Throughout this document, values are a machine-learned model's estimates of what the named functional would produce, not calculations or measurements. Some random noise has been added.

We consider H at a site normally held by O and Zn at a site normally held by Zr side by side in HfZrO4 (Pc), for which the surrogate HSE06 defect binding energy (pair and separate parts all uncharged, positive means bound) is about 1.5 eV.
In surrogate r2SCAN, the relaxed separation work associated with the NiAl(110)/WB(110) (α-MoB structure) boundary decorated with 12.5 atoms/nm² of C (remark: not checked against measurements) is about 2.02 J/m².
Within the surrogate HSE06 approximation, the neutral-interstitial binding energy for a single Mo interstitial trapped by the vacancy-centred BiV cluster in Si (Fd-3m) takes the value 2.9 eV.
Based on surrogate HSE06, the incremental binding energy (separate cluster and interstitial minus the combined complex, all neutral) for the complex formed when a single Ag interstitial joins a dopant-vacancy complex of composition S4V in Si is estimated at 2.1 eV.
Result for Te substituting for S with an interstitial W atom as its nearest neighbour in MoS2 (P63/mmc), surrogate HSE06 level, binding energy (cost of moving the two defects far apart, all species neutral): -0.2 eV.
Density functional theory with surrogate r2SCAN puts the segregation energy (dopant energy at the best interface site minus that inside the semiconductor) for a single W interstitial at the amorphous Zn0.7Zr0.3O1.3/Si(001) interface (remark: an idealized interface; a learned potential made the glass) at about 0.41 eV.
Surrogate HSE06 | the defect in silicon made by adding an extra B atom between lattice sites to a single SeV defect | interstitial binding energy (relative to the existing neutral cluster and a distant neutral interstitial, positive if bound) | 5.9 eV
The surrogate r2SCAN number for the work of separation (relaxed, with the impurity staying on whichever surface gives the lower energy) of Ag(111) on TaN-ended Ta2N(11-21) (ε-Fe2N structure) with 13.7 atoms/nm² of O where the two meet (remark: not checked against measurements) is about 0.49 J/m2.
The binding energy (separated minus paired, all defects neutral) obtained with surrogate HSE06 for a substitutional Cr atom directly beside Zr on a host lattice site in Ge is 1.5 eV.
